# Estimates from a network trained on simulations for real and hypothetical materials (not first-principles results)

Calculations on NbIr3 on H-terminated diamond(110) with ML-DFT-r2SCAN yield an interface energy of 1.92 J/m². Calculations on Si(111) contacted by ErGa₃ with ML-DFT-r2SCAN yield an interface energy of 0.60 J/m². With ML-DFT-r2SCAN, we obtain for InAlAs₂(110) contacted by HfSi₂ an interface energy of 0.70 J/m². Calculations on AlGaN₂(0001) contacted by Ru₂P with ML-DFT-r2SCAN yield an interface energy of 1.77 J/m².